formula & symmetry & system & functional & surface energy [J m⁻²] \\
\hline
C$_{17}$H$_{15}$NO$_5$(-111) surface & P-1, #2 & - & ML-r2SCAN+rVV10 & 0.14 \\
intermetallic Ni$_3$IrRh$_{11}$(11-21) surface & P6$_3$/mmc, #194 & - & ML-DFT-PBEsol & 2.48 \\
copper hafnium fluoride (Cu$_2$HfF$_8$) & I222, #23 & (010) face & ML-DFT-r2SCAN & 0.43 \\
Ir$_3$Ru$_4$Rh$_2$PbO$_{13}$(111) surface & Pm-3m, #221 & - & ML-r2SCAN+rVV10 & 1.76 \\